Output of a DFT surrogate (not simulated directly):

At the ML-r2SCAN on a learned potential's paths level, Ga vacancy migration in Cr$_{16}$Ga$_{48}$Cu$_7$Rh [P3m1, #156] (path: the easiest) shows a migration energy of 0.51 eV. At the ML-HSE06 on a learned potential's paths level, Mg migration by the vacancy mechanism in MgCuO2 [P4/mmm] (charge: 2, path: the easiest) shows a migration energy of 1.44 eV. At the ML-r2SCAN on a learned potential's paths level, Rh interstitial migration in Rh$_2$B [Pnnm, #58] (path: the easiest) shows a migration energy of 0.58 eV. According to ML-HSE06 on a learned potential's paths, La interstitial migration in LaLu$_3$O$_6$ [Ia-3, #206] (ion charge: 3, path: the easiest) has a migration energy of 0.90 eV. According to ML-HSE06 on a learned potential's paths, Mg interstitial migration in magnesia (MgO) [Fm-3m, #225] (ion charge: 2, path: the easiest) has a migration energy of 0.87 eV. At the ML-HSE06 on a learned potential's paths level, F migration by the interstitial mechanism in RbSbF6 [R-3] (charge: -1, path: the easiest) shows a migration energy of 0.33 eV. At the ML-HSE06 on a learned potential's paths level, Se migration by the vacancy mechanism in Zn3O2Se [P42/mnm] (charge: 3, path: the easiest) shows a migration energy of 1.35 eV. At the ML-r2SCAN+rVV10 on a learned potential's paths level, Zn interstitial migration in Li$_4$ZnP$_2$ [I2$_1$2$_1$2$_1$, #24] (ion charge: 3, path: the easiest) shows a migration energy of 0.38 eV. According to ML-r2SCAN on a learned potential's paths, Ca migration by the vacancy mechanism in Ca2Ti7O16 [R-3] (charge: 2, path: the easiest) has a migration energy of 1.22 eV. At the ML-HSE06 on a learned potential's paths level, O migration by the interstitial mechanism in GeV2O5 [C2/c] (charge: 2, path: the easiest) shows a migration energy of 0.62 eV. At the ML-r2SCAN on a learned potential's paths level, Ca interstitial migration in Ca$_3$Ir$_4$Se$_6$O$_5$ [Pmm2, #25] (path: the easiest) shows a migration energy of 1.08 eV. At the ML-r2SCAN on a learned potential's paths level, Ta vacancy migration in NaTaSeS [R-3m, #166] (ion charge: 3, path: the easiest) shows a migration energy of 2.26 eV.